- Li₅Mg₂Ge₁₀Au₃Se₃₀ in Cm: ML-HSEsol electronic part of the relative permittivity (εel) 6.43
- amorphous Ge56Te44: ML-r²SCAN+rVV10 (remark: a learned potential made the glass) density 5.49 g/cm³
- amorphous Al41Ga28Zn24Mg7 oxide: ML-r²SCAN+rVV10 (remark: a learned potential made the glass) density 4.20 g/cm³
- amorphous Ge₁₅Sb₂₂Te₆₃: ML-HSE06 (remark: a learned potential made the glass) predicted Eg (without band tails) 1.20 eV
- ZnMg₃O₄ in Pmmm, O-site N (N_O), optimal growth conditions for forming the defect: ML-r²SCAN with HSE06 band edges (remark: further charges may be stable) E_form (EF at midgap) 2.51 eV
- TiMgYN₃ in Pnma: ML-r²SCAN+rVV10 ΔEf -1.65 eV per atom
- InBaGe₄N₇ in P6₃mc: ML-r2SCAN ε∞ (r2SCAN) 5.61
- PuFeTlO₆ in P2₁, 300 K: ML-r2SCAN isotope-pure lattice thermal conductivity (LTC) 2.77 W/mK
- Sc2Si2O7 in C2/m, Co on Sc's site: ML-HSE06 (remark: further charges may be stable) charge-state transition level (0/−) referenced to the VBM 2.20 eV
- Sr2BeSbN in Cmc21, at 300 K: ML-r²SCAN+rVV10 isotope-pure lattice thermal conductivity (LTC) 4.9 W/mK
- Mn₃TeO₆ (trimanganese tellurate) in R-3, (10-11) face, from the bulk band edges: ML-r²SCAN+U valence band maximum below the vacuum level 5.23 eV
- Ir₂DyB₂ in Fddd: ML-r2SCAN (remark: 4f levels left out) predicted energy band gap 0.00 eV
- amorphous Ge₇Se₆₀Te₃₃: ML-r²SCAN+rVV10 (remark: a learned potential made the glass) modulus of elasticity in tension 15.4 GPa
- Li5Sr2Mg2O2F9 in P21/m: ML-r2SCAN G 46.3 GPa
- TiRhSbTe₄ in Cm, (11-2) face: ML-RPBE RPBE ΔE_ads(*N) 0.67 eV
- InZnAu₄ in Imma, (101) face: ML-r2SCAN vacuum work function 4.61 eV